Crystal  Space group  System  Functional  Formation energy of a close antisite pair [eV]
Nb12N13  C2/m  Nb and N on each other's sites, charge: 0  ML-r²SCAN  8.09
La3Zr2Mn2Ge2N4  Pma2  La and N on each other's sites, charge: 0  ML-r²SCAN  6.65
CaYNiF7 (calcium yttrium nickel fluoride)  Pmn2_1  single Ni ↔ Y site swap, charge: 0  ML-r2SCAN+U  1.34
Sm5Sn2Bi2 intermetallic  Cmce  single Sm ↔ Bi site swap, charge: 0  ML-r²SCAN  3.15
Ru2ZnSn intermetallic  P6_3/mmc  single Sn ↔ Ru site swap, charge: 0  ML-r²SCAN  1.30
K2W3O9(TeO3)  P31c  Te and W on each other's sites, charge: 0  ML-r²SCAN  1.67
Sc6TiW2O17 (scandium titanium tungsten oxide)  R-3  single Sc ↔ W site swap, charge: 0  ML-r²SCAN  1.46
AlGeS3  P-31m  single Al ↔ Ge site swap, charge: 0  ML-r2SCAN+rVV10  1.71
BaY2S4 (barium yttrium sulfide)  Pnma  single S ↔ Ba site swap, charge: 0  ML-r²SCAN  5.44
HfTi6CoWN10  C2/m  single Ti ↔ Co site swap, charge: 0  ML-r²SCAN  -0.07
ZrScTa8C8 (zirconium scandium tantalum carbide)  Cmcm  single Zr ↔ Ta site swap, charge: 0  ML-r²SCAN  -0.02
HgMg3Se4  P-43m  Hg and Mg on each other's sites, charge: 0  ML-r²SCAN  0.03